Machine-learning estimates, not calculations

We ran ML-predicted r2SCAN+rVV10 on hexagonal AuSn(0001) on a C11b TaNi<sub>2</sub>(112) substrate and found that its work of separation per unit area is 3.2 J m-2.